Surrogate-model predictions

According to estimated r2SCAN+rVV10, Im-3m Mo(110) on R-3m Al4C3(0001) (remark: this method failed a lab check: work of separation) has a work of separation W_sep of 2.16 J/m^2. According to estimated r2SCAN+rVV10, a Nb(111) [Im-3m]/CaF₂(111) [Fm-3m] stack (remark: this method failed a lab check: work of separation) has a work of separation W_sep of 1.01 J/m^2. According to estimated r2SCAN+rVV10, a Co₂MnSi(111) [Fm-3m]/GeSe(100) [Pnma] stack (remark: this method failed a lab check: work of separation) has a work of separation W_sep of 2.36 J/m^2. At the estimated r2SCAN+rVV10 level, an AlN(10-10) [P6₃mc]/BiVO₄(110) [C2/c] stack shows a work of separation W_sep of 1.52 J/m^2. At the estimated r2SCAN+rVV10 level, the CuPd(110)/BaO-terminated BaTiO₃(001) interface (remark: this method failed a lab check: a work of adhesion's change between two substrates) shows a work of separation W_sep of 0.85 J/m^2. At the estimated r2SCAN+rVV10 level, an Ag₃Sn(001) [Pmmn]/LaCuO₂(01-12) [R-3m] stack (remark: this method failed a lab check: work of separation) shows a work of separation W_sep of 0.76 J/m^2. At the estimated r2SCAN+rVV10 level, the Ti(0001)/MgO(110) interface (remark: this method failed a lab check: a work of adhesion's change between two substrates) shows a work of separation W_sep of 2.77 J/m^2. At the estimated r2SCAN+rVV10 level, a Ba₃SnO(100) [Pm-3m]/ZnGeAs₂(100) [I-42d] stack (remark: this method failed a lab check: work of separation) shows a work of separation W_sep of 1.74 J/m^2. At the estimated r2SCAN+rVV10 level, P63/mmc Be(0001) on Fd-3m HfMo2(100) shows a work of separation W_sep of 3.83 J/m^2. According to estimated r2SCAN+rVV10, P6/mmm NbAu2(10-11) on P4/nmm LaOBr(001) (remark: this method failed a lab check: work of separation) has a work of separation W_sep of 0.59 J/m^2. According to estimated r2SCAN+rVV10, a Bi(0001) [R-3m]/CdAs₂(100) [I4₁22] stack (remark: this method failed a lab check: work of separation) has a work of separation W_sep of 0.58 J/m^2. According to estimated r2SCAN+rVV10, a Ba₄Ta₂O₉(0001) [P6₃/m]/CaCrO₄(110) [I4₁/amd] stack has a work of separation W_sep of 0.73 J/m^2. At the estimated r2SCAN+rVV10 level, Pm-3m YZn(111) on Im-3m Fe(110) shows a work of separation W_sep of 3.27 J/m^2. At the estimated r2SCAN+rVV10 level, a Ti₃AlC(110) [Pm-3m]/SrAgP(10-10) [P6₃/mmc] stack (remark: this method failed a lab check: work of separation) shows a work of separation W_sep of 2.17 J/m^2. According to estimated r2SCAN+rVV10, a Co₂B(110) [I4/mcm]/RuAl(100) [Pm-3m] stack has a work of separation W_sep of 4.88 J/m^2. At the estimated r2SCAN+rVV10 level, a RuGa₂(001) [Fddd]/KMgF₃(100) [Pm-3m] stack shows a work of separation W_sep of 0.57 J/m^2.